Predictions of a model fitted to DFT for known or invented materials:

When NiSb2Te3Se3 [No. 38] is calculated with ML-r2SCAN+rVV10, the plasma frequency along the direction where it is highest is 3.11 eV.
We ran ML-r2SCAN on SnCoNi8 [No. 194] and found that its modulus of the electron spin polarization P(E_F) is 68.3 %.
We ran ML-r2SCAN+rVV10 on Ba2IBrF2 [No. 99] and found that its net magnetization is 0.000 μB/atom.
When In15GdO24 [No. 5] (at a temperature of 300 K) is calculated with ML-r2SCAN, the lattice thermal conductivity of a polycrystal with 100 nm grains is 4.3 W/(m K).
We ran ML-HSE06 on MgGeN2 [I-42d] and found that its reflectance R (hν < E_g) is 0.132.
When NbSiRu2 [No. 225] is calculated with ML-r2SCAN, the real part of the dielectric constant at a wavelength of 633 nm is 23.3.
We ran ML-r2SCAN on Rh6Ru2Sn8Y6C [No. 38] and found that its bulk modulus of elasticity is 121 GPa.
When Na2YSbOS3 [P21] is calculated with ML-r2SCAN+rVV10, the E-modulus is 56 GPa.